At the ML-r2SCAN+rVV10 level, a-C₆₀Zn₂₅H₁₅ (density 1.984 g/cm³) (remark: a learned potential made the glass) shows a formation energy per atom (E_form) of 0.30 eV per atom. According to ML-HSE06 on a learned potential's paths, In migration by the vacancy mechanism in In2TeS4 (space group C2/m) (charge: 1, path: the easiest) has a migration energy of 0.87 eV.